crystal	symmetry	case	method	remark	result
In0.25Ga0.75As0.3125Sb0.6875–Al0.9375In0.0625As heterointerface (substrate: GaAs(001))	-	-	ML-HSE06 with spin–orbit coupling	this method failed a lab check	conduction band offset (In0.0625Al0.9375As relative to In0.25Ga0.75As0.3125Sb0.6875) 0.11 eV
P63/mmc WSe2(0001) on Pnma SnSe(100)	-	-	ML-r2SCAN+rVV10	this method failed a lab check	interfacial work of separation 0.36 J m-2
Na0.84Sr0.1In0.06O0.57N0.03 glass	-	-	ML-r2SCAN with HSE06's shift	a learned potential made the glass; this method failed a lab check	predicted E_Tauc 2.56 eV
Sr2HfO3	Immm	-	ML-r2SCAN meta-GGA	-	predicted E_gap 0.00 eV
SrMg3SiN4	Cm	-	ML-r2SCAN meta-GGA	-	static dielectric constant ε0 14.8
rhombohedral BaTiO3(11-20) with an orthorhombic Sn2S3(101) overlayer	-	-	ML-r2SCAN+rVV10	this method failed a lab check	interfacial work of separation 0.44 J m-2
BaPd(BO3)2	P1, triclinic	-	ML-r2SCAN meta-GGA	-	static dielectric constant ε0 11.2
Sn(PF6)F	P1, triclinic	(11-3) face, from the bulk band edges	ML-HSE06 hybrid DFT	-	IP 8.85 eV
Ga4GeO8	C2/m, monoclinic	Sc(Ga)	ML-DD-RSH-CAM	further charges may be stable	acceptor ionization energy (0/-) 6.03 eV
CaTiF6	P-31c, trigonal	300 K	ML-r2SCAN meta-GGA	-	κL (isotopically pure) 1.30 W m-1 K-1
Zr2Ta12Ti3Co6B31	Cm	-	ML-r2SCAN meta-GGA	-	plasma energy ħω_p 2.59 eV
crystalline Hf3MoC4 on amorphous SiO2	-	-	ML-r2SCAN meta-GGA	a learned potential made the glass; this method failed a lab check	metal gate effective work function 3.92 eV
Sr3CaV12O32	C2/m, monoclinic	-	ML-r2SCAN+U	-	G-modulus 33.7 GPa
NaCr2Te4	P-1, triclinic	-	ML-r2SCAN meta-GGA	-	predicted E_gap 0.00 eV
amorphous SiO2 with a Bi3Y overlayer	-	-	ML-r2SCAN meta-GGA	a learned potential made the glass	W_sep (unrelaxed) 0.27 J m-2
cubic ScAl3(110) with a tetragonal ZrAl3(101) overlayer	-	-	ML-r2SCAN+rVV10	this method failed a lab check	interfacial work of separation 2.72 J m-2
ThC	I-42d	-	ML-r2SCAN meta-GGA	-	bulk resistivity at room temperature 82 micro-ohm cm
amorphous ZrO2 with a crystalline V3MoC4 overlayer	-	-	ML-r2SCAN meta-GGA	a learned potential made the glass; this method failed a lab check	metal gate effective work function 4.26 eV
amorphous Si59Al33Fe8 oxynitride with 13% N	-	-	ML-r2SCAN meta-GGA	a learned potential made the glass	zero-frequency dielectric constant 6.15
Mg2Cd2Te3RuSe3	R3m, rhombohedral	-	ML-r2SCAN meta-GGA	-	predicted E_gap 0.07 eV
full-Heusler YPd2Bi	-	-	ML-r2SCAN meta-GGA	-	ΔEf -0.75 eV per atom
Pb0.5Sr0.5SnO3–KSb0.25Ta0.75O3 heterointerface (substrate: KTaO3(001))	-	-	an ML model of a dielectric-dependent hybrid with spin–orbit coupling	this method failed a lab check	conduction band offset (KTa0.75Sb0.25O3 relative to Sr0.5Pb0.5SnO3) -0.15 eV
Mg3Co3As	R-3m, rhombohedral	-	ML-r2SCAN meta-GGA	-	compression modulus 88 GPa
ReSnMo4W2O15	P63mc, hexagonal	-	ML-r2SCAN+rVV10	-	ΔEf -1.99 eV per atom